{"formula": "scheelite-type lanthanum arsenate", "xc": "ML-r²SCAN", "remark": "without LO-TO splitting", "highest phonon wavenumber at q = 0 (without LO–TO splitting) [cm-1]": 818}
{"formula": "NaCu2SbSe4", "sg": "I-42m", "xc": "ML-r²SCAN", "remark": "without LO-TO splitting", "highest phonon wavenumber at q = 0 (without LO–TO splitting) [cm-1]": 232}
{"formula": "bismuth magnesium oxide Bi₄MgO₉", "sg": "P2/c", "xc": "ML-r²SCAN", "remark": "without LO-TO splitting", "highest phonon wavenumber at q = 0 (without LO–TO splitting) [cm-1]": 648}
{"formula": "ZnHf2O5", "sg": "P21/c", "xc": "ML-r²SCAN", "remark": "without LO-TO splitting", "highest phonon wavenumber at q = 0 (without LO–TO splitting) [cm-1]": 776}
{"formula": "Y₆Zr₄Co₃Si₆B₂", "sg": "Fmm2", "xc": "ML-r²SCAN", "remark": "without LO-TO splitting", "highest phonon wavenumber at q = 0 (without LO–TO splitting) [cm-1]": 571}
{"formula": "CaLaCuFeO₅", "sg": "Cm", "xc": "ML-r²SCAN", "remark": "without LO-TO splitting", "highest phonon wavenumber at q = 0 (without LO–TO splitting) [cm-1]": 665}
{"formula": "intermetallic Pd₃Ga₄", "sg": "R-3m", "xc": "ML-r²SCAN", "remark": "without LO-TO splitting", "highest phonon wavenumber at q = 0 (without LO–TO splitting) [cm-1]": 223}
{"formula": "Ca5Al6", "sg": "Cmmm", "xc": "ML-r²SCAN", "remark": "without LO-TO splitting", "highest phonon wavenumber at q = 0 (without LO–TO splitting) [cm-1]": 351}